Surrogate-model predictions

Crystal  Space group  Case  Functional  Migration barrier [eV]
silicon  Fd-3m, no. 227  migration of the Ti_Si–V_Si pair, diamond-cubic, q=-1  surrogate HSE06  1.93
iridium  Fm-3m, no. 225  migration of the Pd_Ir–V_Ir pair, fcc  ML-estimated r²SCAN  2.48
zinc sulphide  F-43m, no. 216  diffusion of interstitial selenium, zinc-blende, q=-2  estimated HSE06  1
SiC  P63mc  In migration by the interstitial mechanism, 4H, charge +3  ML-estimated r²SCAN  2.71
scandia  Ia-3, no. 206  diffusion of interstitial hafnium, bixbyite, q=+4  ML-estimated HSE06  2.34
calcium fluoride  Fm-3m, no. 225  diffusion of interstitial tellurium, fluorite-type, q=0  surrogate r²SCAN  0.8
lanthana  P-3m1, no. 164  diffusion of interstitial chlorine, hexagonal, q=+1  ML-estimated r²SCAN  1.21
yttrium oxyfluoride  R-3m, no. 166  diffusion of interstitial iron, rhombohedral, q=+3  estimated r²SCAN  1.58
titanium disilicide  Fddd, no. 70  migration of the O_Si–V_Si pair, C54  estimated r²SCAN  1.05
platinum  Fm-3m, no. 225  migration of the Co_Pt–V_Pt pair, fcc  ML-r²SCAN  1.3
boron arsenide  F-43m, no. 216  migration of the Ti_B–V_B pair, zinc-blende, q=-2  ML-estimated r²SCAN  3.7
TiN  Fm-3m  B migration by the vacancy mechanism, rock-salt, on Ti's site, paired with a vacancy of Ti  estimated r²SCAN  2.98
zirconium dioxide  P2₁/c, no. 14  diffusion of interstitial platinum, monoclinic, q=+1  ML-estimated r²SCAN  2.83
carbon  Fd-3m, no. 227  migration of the As_C–V_C pair, diamond-cubic, q=-1  ML-r²SCAN  8.34
hafnium silicate  I4₁/amd, no. 141  migration of the Te_O–V_O pair, zircon-type, q=-2  ML-estimated r²SCAN  4.46
titanium dioxide  P4₂/mnm, no. 136  diffusion of interstitial fluorine, rutile, q=+1  ML-HSE06  1.99
zinc telluride  F-43m, no. 216  diffusion of interstitial selenium, zinc-blende, q=+2  ML-r²SCAN  0.8
germanium  Fd-3m, no. 227  migration of the Te_Ge–V_Ge pair, diamond-cubic, q=+1  estimated HSE06  1.33
indium(III) oxide  Ia-3, no. 206  diffusion of interstitial hydrogen, bixbyite, q=+1  ML-estimated r²SCAN  0.87
InP  F-43m  Ni migration by the interstitial mechanism, zinc-blende, charge +1  ML-r²SCAN  0.54
GeO2  P42/mnm  Sb migration by the vacancy mechanism, rutile, on Ge's site, paired with a vacancy of Ge, charge -3  surrogate HSE06  3.23
WSe2  P63/mmc  Ge migration by the interstitial mechanism, bulk 2H, charge 0  estimated r²SCAN  1.09
disilicon dinitride oxide  Cmc2₁, no. 36  diffusion of interstitial iron, orthorhombic, q=+3  surrogate HSE06  0.72
magnesium oxide  Fm-3m, no. 225  diffusion of interstitial germanium, rock-salt, q=+4  estimated r²SCAN  2.54
HfO2  P21/c  Te migration by the vacancy mechanism, monoclinic, on O's site, paired with a vacancy of O, charge 0  ML-r²SCAN  3.39
Y3Al5O12  Ia-3d  Cr migration by the interstitial mechanism, garnet, charge +1  ML-estimated HSE06  0.63
STO  I4/mcm, no. 140  diffusion of interstitial nitrogen, tetragonal, q=+5  ML-r²SCAN  1.72
gallium phosphide  F-43m, no. 216  diffusion of interstitial manganese, zinc-blende, q=+2  ML-predicted r²SCAN  0.84
nickel disilicide  Fm-3m, no. 225  migration of the K_Ni–V_Ni pair, fluorite-type  ML-estimated r²SCAN  3.43
Al2O3  R-3c  N migration by the interstitial mechanism, corundum, charge +1  ML-predicted r²SCAN  2.57
gallium(III) oxide  C2/m, no. 12  diffusion of interstitial iron, β-phase, q=0  estimated r²SCAN  0.25
gallium arsenide  F-43m, no. 216  diffusion of interstitial manganese, zinc-blende, q=+3  surrogate HSE06  0.94